Estimates from a network trained on simulations for possibly hypothetical materials (not simulated directly):

crystal; space group; case; functional; remark; result
Y₂Zr₂GeO₉; C2/m; -; ML-r2SCAN; -; electron effective mass m* 1.50 m₀
amorphous SiLiCaOx (Si:Li:Ca = 38:36:26); -; -; ML-r2SCAN with HSE06's shift; "a learned potential made the glass; this method failed a lab check"; estimated Tauc band gap 6.18 eV
BaLaBSe₄; P2₁/m; (110) slab, from the bulk band edges; ML-r2SCAN; -; ionization potential (IP) 5.42 eV
InSbSeS₂; R-3m; V_Sb defect, growth conditions giving the lowest defect formation energy; ML-r2SCAN with HSE06 band edges; further charges may be stable; formation energy with the Fermi level at midgap 0.69 eV
Y₃AsO₆; R-3; (0001) slab; ML-r2SCAN; -; ionization potential (IP) 4.94 eV
SnSb2O6; C2/c; at 300 K; ML-r2SCAN; -; lattice contribution to thermal conductivity in the isotopically pure limit 4.0 W/(m·K)
C₂ONSF; P-1; -; ML-r2SCAN; -; formation energy per atom -0.40 eV per atom
CsAl₃Si₂F₁₈; P-3m1; -; ML-r2SCAN; -; electron effective mass m* 0.61 m₀
crystalline Hf₃TaN₄ deposited on amorphous ZrO₂; -; -; ML-r2SCAN; "a learned potential made the glass; this method failed a lab check"; gate electrode EWF 4.08 eV
C16H19NO4; P21; -; ML-r2SCAN; -; r2SCAN high-frequency relative permittivity 2.67
Ta₆Hf₅Pt; Immm; -; ML-r2SCAN; -; ħω_p 4.43 eV
GaSnTaS5; Immm; -; ML-r2SCAN+rVV10; -; formation energy per atom -0.72 eV per atom
amorphous B₀.₇Sc₀.₃O₁.₅ gate dielectric on 4H-SiC; -; -; ML-r2SCAN with hybrid band edges; "a learned potential made the glass; this method failed a lab check"; ΔEc (barrier for electrons) 2.20 eV
Ca₂ZnMoN₄; Pmmn; -; ML-r2SCAN; -; electron effective mass m* 1.07 m₀
YAg on Ga2AsSb(110); -; -; ML-r2SCAN; -; specific interfacial energy -1.24 J/m^2
CsPdUS₃; Cmcm; Csᵢ defect; ML-HSE06; further charges may be stable; (0/−) CTL above the VBM 1.46 eV